Output of a DFT surrogate (not simulated directly)

* Cu₂HgGeTe₃Se (Cm, No. 8), missing Hg atom (VHg): ML-r2SCAN+rVV10 with HSE06 band edges (remark: further charges may be stable) transition level ε(0/1-) measured from the VBM 0.02 eV
* indium sesquioxide (In₂O₃) (R3̄c, No. 167), substitutional Mg impurity at the In site (MgIn): ML-DD-RSH-CAM (remark: further charges may be stable) transition level ε(0/1-) measured from the VBM 1.72 eV
* LiNdP₄N₈ (Pnma, No. 62), P on the N site (PN): ML-r2SCAN with HSE06 band edges (remark: further charges may be stable; 4f levels left out) transition level ε(0/1-) measured from the VBM 3.79 eV
* Ag2CdSnSeS3 (Cm), Al on Sn's site: ML-hybrid DFT (HSE06) (remark: further charges may be stable) transition level ε(0/1-) measured from the VBM 0.06 eV
* CeScS3 (Pnma), Sc on Ce's site: ML-DD-RSH-CAM (remark: further charges may be stable) transition level ε(0/1-) measured from the VBM 2.39 eV
* NaCd4As3 (R-3m), As vacancy: ML-hybrid DFT (HSE06) (remark: further charges may be stable) transition level ε(0/1-) measured from the VBM 0.37 eV
* CdInSbTe (R3m, No. 160), substitutional Cr impurity at the Cd site (CrCd): ML-r2SCAN+rVV10 with HSE06 band edges (remark: further charges may be stable) transition level ε(0/1-) measured from the VBM 0.70 eV
* Mg₃MnTe₄ (I4̄2m, No. 121), Te on the Mg site (TeMg): ML-hybrid DFT (HSE06) (remark: further charges may be stable) transition level ε(0/1-) measured from the VBM 1.86 eV
* Cu2SnGeSe2S2 (Pmn21), F on S's site: ML-r2SCAN with HSE06 band edges (remark: further charges may be stable) transition level ε(0/1-) measured from the VBM 0.87 eV
* magnesium thioaluminate (MgAl₂S₄) (R3̄m, No. 166), substitutional N impurity at the S site (NS): ML-r2SCAN+rVV10 with HSE06 band edges (remark: further charges may be stable) transition level ε(0/1-) measured from the VBM 0.70 eV
* yttrium orthoarsenate (YAsO₄) (I4₁/amd, No. 141), substitutional Fe impurity at the Y site (FeY): ML-r2SCAN with HSE06 band edges (remark: further charges may be stable) transition level ε(0/1-) measured from the VBM 3.15 eV
* ordered In₀.₇₅Al₀.₂₅As (P4̄3m, No. 215), substitutional Mg impurity at the Al site (MgAl): ML-hybrid DFT (HSE06) (remark: further charges may be stable) transition level ε(0/1-) measured from the VBM 0.05 eV